Values estimated by a neural network for real and hypothetical materials (not calculations).

Q: What does an ML model of a dielectric-dependent hybrid with spin–orbit coupling give for the junction between LaGaO3 and NaSbO3 on a (001) AgNbO3 substrate (remark: this method failed a lab check)?
A: The valence band offset (LaGaO3 relative to NaSbO3) is 0.64 eV.

Q: What does an ML model of a dielectric-dependent hybrid with spin–orbit coupling give for the junction between KNb0.5Sb0.5O3 and NaSbO3 on a (001) Ca0.5Pb0.5SnO3 substrate (remark: this method failed a lab check)?
A: The valence band offset (KNb0.5Sb0.5O3 relative to NaSbO3) is 0.24 eV.

Task: estimate the ML model of a dielectric-dependent hybrid with spin–orbit coupling result for the junction between PbSnO3 and KTa0.75Nb0.25O3 on a (001) LaScO3 substrate (remark: this method failed a lab check).
Answer: valence band offset (PbSnO3 relative to KTa0.75Nb0.25O3) 0.44 eV

Task: estimate the ML model of a dielectric-dependent hybrid with spin–orbit coupling result for the junction between β-Al0.75Ga1.25O3 and β-In0.25Ga1.75O3 on a (010) β-AlGaO3 substrate (remark: this method failed a lab check).
Answer: valence band offset (β-Al0.75Ga1.25O3 relative to β-In0.25Ga1.75O3) 0.00 eV

Task: estimate the ML model of a dielectric-dependent hybrid with spin–orbit coupling result for the junction between SrHf0.5Ti0.5O3 and BaTiO3 on a (001) GdScO3 substrate (remark: this method failed a lab check).
Answer: valence band offset (SrHf0.5Ti0.5O3 relative to BaTiO3) -0.53 eV

Q: What does an ML model of a dielectric-dependent hybrid with spin–orbit coupling give for the junction between Na0.5Ag0.5TaO3 and BaSn0.25Ti0.75O3 on a (001) SrTiO3 substrate (remark: this method failed a lab check)?
A: The valence band offset (Na0.5Ag0.5TaO3 relative to BaSn0.25Ti0.75O3) is 0.46 eV.

Q: What does an ML model of a dielectric-dependent hybrid with spin–orbit coupling give for NaTa0.25Nb0.75O3/PbTiO3 on KTa0.5Sb0.5O3(001) (remark: this method failed a lab check)?
A: The valence band offset (NaTa0.25Nb0.75O3 relative to PbTiO3) is -1.06 eV.

Q: What does an ML model of a dielectric-dependent hybrid with spin–orbit coupling give for the junction between β-Al0.5In0.25Ga1.25O3 and β-Al1.5In0.5O3 on a (−201) β-Ga2O3 substrate (remark: this method failed a lab check)?
A: The valence band offset (β-Al0.5In0.25Ga1.25O3 relative to β-Al1.5In0.5O3) is 0.20 eV.

Task: estimate the ML model of a dielectric-dependent hybrid with spin–orbit coupling result for the junction between β-Al0.25In0.5Ga1.25O3 and β-In0.25Ga1.75O3 on a (001) β-Al0.5In0.5GaO3 substrate (remark: this method failed a lab check).
Answer: valence band offset (β-Al0.25In0.5Ga1.25O3 relative to β-In0.25Ga1.75O3) 0.12 eV

Q: What does an ML model of a dielectric-dependent hybrid with spin–orbit coupling give for the junction between β-Al1.5In0.5O3 and β-Al0.25In0.25Ga1.5O3 on a (001) β-Al0.5Ga1.5O3 substrate (remark: this method failed a lab check)?
A: The valence band offset (β-Al1.5In0.5O3 relative to β-Al0.25In0.25Ga1.5O3) is -0.26 eV.

Task: estimate the ML model of a dielectric-dependent hybrid with spin–orbit coupling result for the junction between LaInO3 and La0.5Bi0.5InO3 on a (001) PrScO3 substrate (remark: this method failed a lab check).
Answer: valence band offset (LaInO3 relative to La0.5Bi0.5InO3) -0.52 eV

Task: estimate the ML model of a dielectric-dependent hybrid with spin–orbit coupling result for the junction between β-AlGaO3 and β-Al0.25In0.25Ga1.5O3 on a (001) β-AlIn0.25Ga0.75O3 substrate (remark: this method failed a lab check).
Answer: valence band offset (β-AlGaO3 relative to β-Al0.25In0.25Ga1.5O3) -0.13 eV

Q: What does an ML model of a dielectric-dependent hybrid with spin–orbit coupling give for the junction between Sr0.5Pb0.5ZrO3 and Ba0.5Sr0.5ZrO3 on a (001) LaInO3 substrate (remark: this method failed a lab check)?
A: The valence band offset (Sr0.5Pb0.5ZrO3 relative to Ba0.5Sr0.5ZrO3) is 1.21 eV.

Task: estimate the ML model of a dielectric-dependent hybrid with spin–orbit coupling result for PbHfO3/PbTi0.25Ge0.75O3 on LSAT(001) (remark: this method failed a lab check).
Answer: valence band offset (PbHfO3 relative to PbTi0.25Ge0.75O3) 0.10 eV

Q: What does an ML model of a dielectric-dependent hybrid with spin–orbit coupling give for the junction between CaSnO3 and BiGa0.5In0.5O3 on a (001) BaSnO3 substrate (remark: this method failed a lab check)?
A: The valence band offset (CaSnO3 relative to BiGa0.5In0.5O3) is -1.36 eV.

Q: What does an ML model of a dielectric-dependent hybrid with spin–orbit coupling give for the junction between β-Al0.75In0.5Ga0.75O3 and β-Al1.5In0.5O3 on a (001) β-Al1.5In0.5O3 substrate (remark: this method failed a lab check)?
A: The valence band offset (β-Al0.75In0.5Ga0.75O3 relative to β-Al1.5In0.5O3) is 0.38 eV.

Task: estimate the ML model of a dielectric-dependent hybrid with spin–orbit coupling result for the junction between LaAl0.5Sc0.5O3 and SrSnO3 on a (001) BaTiO3 substrate (remark: this method failed a lab check).
Answer: valence band offset (LaAl0.5Sc0.5O3 relative to SrSnO3) 0.69 eV

Task: estimate the ML model of a dielectric-dependent hybrid with spin–orbit coupling result for the junction between LaGaO3 and Ba0.5Sr0.5TiO3 on a (001) SrZrO3 substrate (remark: this method failed a lab check).
Answer: valence band offset (LaGaO3 relative to Ba0.5Sr0.5TiO3) -0.34 eV

Q: What does an ML model of a dielectric-dependent hybrid with spin–orbit coupling give for BaSnO3/LaScO3 on LaScO3(001) (remark: this method failed a lab check)?
A: The valence band offset (BaSnO3 relative to LaScO3) is -0.59 eV.

Task: estimate the ML model of a dielectric-dependent hybrid with spin–orbit coupling result for the junction between K0.5Ag0.5SbO3 and AgTaO3 on a (001) NaNbO3 substrate (remark: this method failed a lab check).
Answer: valence band offset (K0.5Ag0.5SbO3 relative to AgTaO3) -0.19 eV

Task: estimate the ML model of a dielectric-dependent hybrid with spin–orbit coupling result for KNbO3/SrTi0.75Ge0.25O3 on NaTa0.25Nb0.75O3(001) (remark: this method failed a lab check).
Answer: valence band offset (KNbO3 relative to SrTi0.75Ge0.25O3) -0.24 eV

Task: estimate the ML model of a dielectric-dependent hybrid with spin–orbit coupling result for the junction between β-Al1.25In0.5Ga0.25O3 and β-AlIn0.5Ga0.5O3 on a (010) β-Ga2O3 substrate (remark: this method failed a lab check).
Answer: valence band offset (β-Al1.25In0.5Ga0.25O3 relative to β-AlIn0.5Ga0.5O3) -0.09 eV

Q: What does an ML model of a dielectric-dependent hybrid with spin–orbit coupling give for the junction between LaAlO3 and AgSbO3 on a (001) SrTiO3 substrate (remark: this method failed a lab check)?
A: The valence band offset (LaAlO3 relative to AgSbO3) is -0.64 eV.

Q: What does an ML model of a dielectric-dependent hybrid with spin–orbit coupling give for the junction between LaScO3 and PbSnO3 on a (001) LaScO3 substrate (remark: this method failed a lab check)?
A: The valence band offset (LaScO3 relative to PbSnO3) is -0.59 eV.